Estimated by a model fitted to DFT

{"compound": "4H-SiC", "space_group": "P63mc", "system": "nearest-neighbour pair of one Cl atom in place of a host C atom and one La atom in place of a host C atom", "method": "estimated HSE06", "remark": "shallow levels aren't counted", "location of ε(+2/+1) above the valence band edge [eV]": 2.25}